Estimates, from a fitted model

# ML-estimated Debye temperature Θ_D [K]; ML-estimated α_L [×10⁻⁶ K⁻¹]; ML-estimated shear modulus [GPa]
Ni₁.₉₂Fe₀.₀₈GeC is 410, 11.8, 73
GdAlCu is 290, 13.7, 41.7
KSr₃Lu₃F₁₆ is 330, 19.0, 33.3
ZrAl4Si2Ir is 440, 9.7, 77
Zr₃.₂₃Ru₁.₇₇Ge₃ is 380, 9.6, 85
TiRhBi is 260, 9.4, 46.3
PdNi₄Zn₃ is 360, 14.8, 57
MgNdGe is 310, 13.7, 46.5
Ga₀.₁Ge₀.₉ (P6₃/mmc, #194) is 310, 10.2, 38.5
Hf₂Zr₂Nb₈Mo₃ is 270, 7.4, 46.2
Na₂Pd₃Si is 270, 18.6, 33.4
CsCo₁.₆Ni₀.₄Se₂ is 180, 23.8, 16.1
Rh₁₅I₂Se₁₅ is 250, 11.3, 42.5
Ag2I6InLi is 110, 24.1, 6.3
Ge₀.₀₅P₀.₉₅ is 340, 11.6, 20.1
selenium disulfide is 160, 31.3, 7.3